Estimated by a model fitted to DFT

α-Al2O3, tin replacing an aluminum atom beside fluorine substituting for oxygen | ML-estimated HSE06 (remark: shallow levels aren't counted) | transition level above valence band (+2/0): 4.84 eV
β-Ga2O3 (space group C2/m), W on Ga's site next to a vacancy of Ga | estimated HSE06 (remark: shallow levels aren't counted) | transition level above valence band (+1/0): 1.28 eV